Properties predicted by machine learning for possibly hypothetical materials (not first-principles results).

- W2LaCsO8 (1 1 0) surface (C2/c): ML-r2SCAN+rVV10 ionization potential (IP) 6.24 eV